Task: estimate the ML-r2SCAN+U result for trigonal palladium cadmium fluoride PdCdF$_6$ (P$\bar{3}$1c, No. 163).
Answer: effective hole mass 5.7 m_e

Q: What does ML-r2SCAN+rVV10 give for monoclinic SnAgCa$_2$K$_2$Cl$_9$ (C2/m, No. 12)?
A: The effective hole mass is 4.1 m_e.

Task: estimate the ML-r2SCAN+rVV10 result for KSH·4H2O (P21/c).
Answer: effective hole mass 12.5 m_e

Task: estimate the ML-HSE06 with spin-orbit coupling where it matters, averaged at 300 K, over all directions result for orthorhombic Y$_2$BC$_2$H (Pnma, No. 62).
Answer: HSE06 mean hole effective mass m$_h$* 0.47 m_e

Q: What does ML-r2SCAN+rVV10 give for orthorhombic ordered In$_{0.2}$Ga$_{0.8}$P (Imm2, No. 44)?
A: The effective hole mass is 0.46 m_e.

Q: What does ML-r2SCAN+rVV10 give for orthorhombic C$_6$H$_{12}$Cl$_4$Hg$_2$N$_4$ (Fddd, No. 70)?
A: The effective hole mass is 2.78 m_e.

Task: estimate the ML-r2SCAN+rVV10 result for C12H10ClNO2Ru (P-1).
Answer: effective hole mass 18.3 m_e

Q: What does ML-DFT (r2SCAN) give for lithium niobite (NbLiO$_2$)?
A: The effective hole mass is 0.72 m_e.

Q: What does ML-DFT (r2SCAN) give for hexagonal barium samarium ruthenium oxide Ba$_3$SmRu$_2$O$_9$ (P6$_3$/mmc, No. 194)?
A: The effective hole mass is 6.7 m_e.

Q: What does ML-r2SCAN+rVV10 give for Li2WSe4 (I-4)?
A: The effective hole mass is 1.24 m_e.

Q: What does ML-r2SCAN, averaged at 300 K, over all directions give for orthorhombic BaGeN$_2$ (Cmce, No. 64)?
A: The average hole effective mass is 1.35 m_e.

Task: estimate the ML-DFT (r2SCAN) result for Hf9AlSe3N11 (P21).
Answer: effective hole mass 0.88 m_e

Q: What does ML-r2SCAN+rVV10 give for monoclinic rubidium lithium lanthanum fluoride Rb$_2$LiLaF$_6$ (P2$_1$/c, No. 14)?
A: The effective hole mass is 12.9 m_e.

Q: What does ML-r2SCAN+rVV10 give for orthorhombic strontium aluminum telluride SrAl$_4$Te$_7$ (Pmn2$_1$, No. 31)?
A: The effective hole mass is 1.29 m_e.

Task: estimate the ML-r2SCAN+rVV10 result for Sr7SnP6 (Ibam).
Answer: effective hole mass 0.92 m_e

Q: What does ML-r2SCAN+rVV10 give for orthorhombic holmium zinc sulfide Ho$_2$ZnS$_4$ (Pnma, No. 62)?
A: The effective hole mass is 0.88 m_e.

Q: What does ML-DFT (r2SCAN) give for triclinic platinum rhodium fluoride PtRhF$_6$ (P$\bar{1}$, No. 2)?
A: The effective hole mass is 4.6 m_e.

Task: estimate the ML-DFT (r2SCAN) result for rhombohedral Zn$_2$AlScSr$_5$O$_{10}$ (R3, No. 146).
Answer: effective hole mass 4.5 m_e

Task: estimate the ML-r2SCAN+U result for monoclinic nickel niobium oxide Ni$_2$NbO$_5$ (P2$_1$/m, No. 11).
Answer: effective hole mass 3.8 m_e

Task: estimate the ML-DFT (r2SCAN) result for Li5Lu3Cu2O9 (Pba2).
Answer: effective hole mass 3.24 m_e

Q: What does ML-DFT (r2SCAN) give for orthorhombic GeMoO$_4$ (P2$_1$2$_1$2, No. 18)?
A: The effective hole mass is 2.73 m_e.

Task: estimate the ML-r2SCAN+rVV10 result for monoclinic Rb$_6$IF$_5$ (Cc, No. 9).
Answer: effective hole mass 5.6 m_e

Task: estimate the ML-r2SCAN+U result for tetragonal barium lanthanum uranium oxide Ba$_2$LaUO$_6$ (I4/m, No. 87).
Answer: effective hole mass 19.4 m_e

Task: estimate the ML-r2SCAN+rVV10 result for triclinic C$_{18}$H$_{14}$ClP$_3$O$_3$ (P$\bar{1}$, No. 2).
Answer: effective hole mass 10.9 m_e